Estimates, from a fitted model

For each compound: ML-estimated formation energy [eV per atom]; ML-estimated Debye temperature [K]; ML-estimated melting temperature [K]; ML-estimated bulk modulus K [GPa]
CdB₂O₄ (Fd3̄m) | -2.36 574 1533 175
Zn3P | -0.16 305 783 60
Li₂Mo₃O₁₀ | -2.09 336 932 41.7
Ca₂NCl (R3̄m) | -1.81 439 1775 66
Ir₀.₄₉Cu₀.₅₁O₂ | -0.69 379 1111 167
EuOF | -3.81 358 2060 132
Co₇Ge | -0.07 431 1484 176
NH4La(SO4)2 | -1.66 346 763 44.9
ErAl₃Ni | -0.60 406 1480 99
CeTe1.94Se0.01 | -1.48 201 1768 60
LiC3 | 0.05 570 1211 59
Li₃Y₆W₄NO₂₁ | -2.98 430 1738 127
ScH₁₀N₂Cl₅O | -1.04 278 485 15.6
Pr₂Mn₂O₇ | -2.87 512 1969 177
AgYO2 | -2.53 304 2044 116
FeH₃ | 0.08 734 793 107
Pr₂CoCl₂O₃ | -2.86 301 1599 76
Na₄Nb₃P₃O₁₇ | -2.67 486 1287 68
HfAl₀.₁₆Zn₂.₈₄ | -0.30 306 1365 110
BrAl₁.₅₃Zn₁.₄₇ | -0.47 257 820 39.6
V0.95Zr0.05B2 | -0.73 1071 2989 256
O7AsTb3 | -3.25 424 2059 142
perovskite GdO₃Rh | -2.45 414 2039 191
YGa₂Ni₂ (I4/mmm) | -0.60 289 1387 108
MgAu2Cu | -0.31 219 1239 123
Ni₃W | -0.08 398 1746 245
Ag₅Ge₃ | 0.06 224 823 88
Tl₃CeBr₆ | -1.44 119 775 18.2
Rb₃MnCl₅ | -2.07 190 819 18.2
Co₂Pt | -0.10 351 1757 221
GdSn (Pm3̄m) | -0.83 224 1790 60
LiWC2 | -0.07 445 2014 178